Machine-learning estimates, not calculations

1. Ti2O(10-10) on Ag2F(01-11): surrogate r²SCAN+rVV10 work of separation 3.93 J/m²
2. Ni2In3(10-10) on TaP(001): surrogate r²SCAN+rVV10 work of separation 3.71 J/m²
3. ThP(100) on TiTc(100): surrogate r²SCAN+rVV10 work of separation 3.32 J/m²
4. V3Sn(110) on GaAs(110): surrogate r²SCAN+rVV10 (remark: this method failed a lab check: work of separation) work of separation 3.55 J/m²
5. Ta2N(0001) on Ti8C5(0001): surrogate r²SCAN+rVV10 work of separation 6.3 J/m²
6. HoHg(100) on NiGe(001): surrogate r²SCAN+rVV10 work of separation 3.18 J/m²
7. NdPt2(110) on GdAlO3(001): surrogate r²SCAN+rVV10 (remark: this method failed a lab check: work of separation) work of separation 2.15 J/m²
8. Ta2C(0001) on Ti3Al(20-21): surrogate r²SCAN+rVV10 work of separation 4.86 J/m²